| formula | symmetry | theory | ρ × λ (best axis) [×10⁻¹⁶ Ω m²] |
|---|---|---|---|
| Sc3Y4Al4 | Immm | ML-r²SCAN | 24.4 |
| YSiMg11 | P2/m | ML-r²SCAN | 16.7 |
| Ti-Nb-Mo-Co compound TiNbMoCo | P4mm | ML-r²SCAN | 10.6 |
| Tl6Ag4PdPtAu8 | P1 | ML-r²SCAN | 15.6 |
| Sn-Ni-Al compound SnNi12Al3 | P4/mmm | ML-r²SCAN | 15.0 |
| Pt-Pd-Au compound PtPd4Au5 | P4/mmm | ML-r²SCAN | 8.9 |
| Sc-Zr-In compound ScZr5In3 | P63mc | ML-r²SCAN | 16.4 |
| Cs2CuP4Pt3 | Cm | ML-r²SCAN | 15.6 |
| Y-Rh-Ga compound Y3Rh2Ga | P4/mmm | ML-r²SCAN | 13.9 |
| Ga-Sn-Ru-Rh compound Ga2Sn3RuRh3 | I-4 | ML-r²SCAN | 15.5 |
| Pu5Hf2PdPb4Au | C2/m | ML-r²SCAN | 33.7 |
| Ti3NbS8 | R-3m | ML-r2SCAN+rVV10 | 19.4 |
| CaSc10Al3Cu3Ni6 | R-3m | ML-r²SCAN | 20.5 |
| SiBi2 | P-3m1 | ML-r2SCAN+rVV10 | 12.3 |
| KZn3GaCu2Rh | P4mm | ML-r²SCAN | 11.0 |
| Y2Mg15NbAl12Ni2 | P-6m2 | ML-r²SCAN | 20.7 |
| Ta-Zn-Cu-Pt compound Ta2Zn11Cu6Pt3 | I4/mmm | ML-r²SCAN | 14.4 |
| ZrGeAl | P4/nmm | ML-r²SCAN | 13.3 |
| Y6Fe5 | Ibam | ML-r²SCAN | 29.4 |
| YRu2Cu2C | P4/mmm | ML-r²SCAN | 12.4 |
| ordered Ag2Ga2.5In0.5 | P4/mmm | ML-r²SCAN | 8.2 |
| ScCa4N4 | I4/m | ML-r²SCAN | 27.3 |
| Ca-Ir-Ru compound CaIr3Ru3 | Pbam | ML-r²SCAN | 7.0 |
| W-Ta-Nb compound WTa5Nb6 | Immm | ML-r²SCAN | 4.83 |